Compound & Space group & Method & Isotopically pure average lattice thermal conductivity at 300 K (r2SCAN, BTE) [W/m·K] \\
\hline
BiAsO$_{3}$ & #62 & ML-r2SCAN & 1.93 \\
Ca$_{3}$Ba$_{2}$Ge$_{2}$N$_{6}$ & #131 & ML-r2SCAN & 2.54 \\